Machine-learning estimates, not calculations

bixbyite In2O3 in Ia-3, Cd on In's site next to interstitial F
functional: ML-DFT-HSE06
remark: shallow levels aren't counted
transition level above valence band (+1/0): 0.3 eV

monoclinic zirconia in P2_1/c, Ag_Zr–Te_O
functional: surrogate DFT-HSE06
remark: shallow levels aren't counted
transition level above valence band (+5/+3): 0.77 eV

monoclinic hafnium oxide in P2_1/c, Se_O–Si_Hf
functional: ML-estimated DFT-HSE06
remark: shallow levels aren't counted
transition level above valence band (+8/+6): 0.31 eV

alpha-alumina in R-3c, defect pair of an Al antisite on the O site and interstitial vanadium
functional: ML-predicted DFT-HSE06
remark: shallow levels aren't counted
transition level above valence band (-1/-2): 7.6 eV